Estimates, from a fitted model

# ML-estimated bandgap [electron volts]
PbTe₀.₈₈S₀.₁₂ is 0.30
Ag0.3Na0.7Tl2I3 is 2.51
Rb₂Hg₃I₈ is 2.53
RbZn₂BF₂O₃ is 6.07
LaScSe₃ is 1.33
KBiAs₂S₉ is 1.82
CoCrO₃ is 1.30
Yb₂Os₂O₇ is 0.63